compound, space group, functional, imaginary part of the dielectric constant due to interband transitions at 0.75 eV
hexagonal HfTaC₄, P6/mmm, ML-r2SCAN meta-GGA, 18
tetragonal Zr₅CrSi₂, P4̄m2, ML-r2SCAN meta-GGA, 54
monoclinic Zr₄Al₂PtAu₅, P2/m, ML-r2SCAN meta-GGA, 38
hexagonal Nb₂₄In₄Ga₃Pt₁₀, P6̄, ML-r2SCAN meta-GGA, 61
cubic SrRuP, P2₁3, ML-r2SCAN meta-GGA, 23
rhombohedral Tm₈Hf₃NbN₃O₃, R3, ML-r2SCAN meta-GGA, 30
orthorhombic La₆Pd₅Ga, Immm, ML-r2SCAN meta-GGA, 32
Pd2CdAl, R3m, ML-r²SCAN+rVV10, 20